Machine-learning estimates, not calculations

The Mo_Hf-V_O complex in polar orthorhombic HfO2 (Pca21) was studied in surrogate HSE06 (remark: shallow levels aren't counted), where its position of the -4/-6 level above the VBM equals 5.89 eV.

Within ML-estimated HSE06, the Ti-on-Zr substitution and the B_Si substitutional defect on neighbouring sites in zircon, ZrSiO4 (remark: shallow levels aren't counted) is found to have a 0/-1 charge-state transition energy above the VBM of 1.1 eV.

The nearest-neighbour configuration of As at a site normally held by Zn and the Ga monovacancy in InGaZnO4 (P2/m) (an ordered alloy) was studied in ML-estimated HSE06 (remark: shallow levels aren't counted), where its 0/-1 thermodynamic level (from VBM) equals 2.72 eV.

Within ML-estimated HSE06, Hf on the B sublattice immediately neighbouring the Mg_B substitutional defect in h-BN (remark: shallow levels aren't counted) is found to have a -1/-2 level, VBM-referenced of 5.12 eV.

Within surrogate HSE06, a single N vacancy next to one K atom in an interstitial position in wurtzite GaN (remark: shallow levels aren't counted) is found to have a +1/0 ionization level above the VBM of 2.54 eV.

Be on In's site next to Cl on O's site in bixbyite In2O3 was studied in estimated HSE06 (remark: shallow levels aren't counted), where its ε(+1/0) above the valence band maximum equals 0.66 eV.

A nearest-neighbor pair of a phosphorus atom occupying a tungsten site and nitrogen at a sulfur site in bulk 2H-WS2 was studied in estimated HSE06 (remark: shallow levels aren't counted), where its transition level above valence band (0/-1) equals 0.49 eV.

The Co interstitial complexed with the vanadium interstitial in cubic zinc telluride was studied in estimated DFT-HSE06 (remark: shallow levels aren't counted), where its transition level above valence band (+2/+1) equals 1.36 eV.